Approximate values from a learned model for real and hypothetical materials (not calculations).

an ML model of the study of adsorption in HSE06+D4 (starting from r2SCAN's structures) gives the (001) surface of Zr2Ta2C3 in C2/m a ΔE_ads(CO) at the HSE06-D4 level of -3.22 eV.
ML-r²SCAN gives monoclinic Bi2ScRhO6 in P21/c, no. 14 an electron effective mass of 0.72 m_e.
ML-HSE06 predicts that orthorhombic Ac2GaH16C30N7 in Cmc21, no. 36 has a predicted energy gap of 2.27 eV.
ML-r2SCAN+rVV10 with HSE06 band edges predicts that RuAl(110) on BaWO4(001) has a ΦBn of 1.97 eV.
an ML model of a learned potential predicts that Si0.58Sc0.42OxNy glass (N/(N+O) = 0.4) has a mass per unit volume of 3.18 g/cm3.
ML-r2SCAN+rVV10 predicts that trigonal Mg4O3(OH)2 in P-3m1, no. 164 has a bulk modulus B of 98 GPa.
ML-HSE06 with spin-orbit coupling where it matters, averaged at 300 K predicts that MgHgAs8 in P21 (carriers: both) has a HSE06 mean hole effective mass mh* of 0.54 m_e.
ML-r2SCAN+rVV10 predicts that amorphous Hf67Si27Fe6 oxide (remark: a learned potential made the glass) has an elastic modulus (E) of 116 GPa.
ML-r²SCAN predicts that ZnInAlS4 in R3 has an ε∞ of 4.99.
ML-r²SCAN gives a-ZrO2 with a largely disordered HfRu overlayer, with 2 O/nm² at the interface (remark: a learned potential made the glass; this method failed a lab check) a Φm,eff of 3.69 eV.
ML-r²SCAN gives Mg3Ir on amorphous HfSiO4 (remark: a learned potential made the glass) a work of separation W_sep without relaxation of 1.49 J m⁻².
ML-r²SCAN predicts that Cs2Tl2VSe4 in C2 has a low-frequency dielectric constant of 12.5.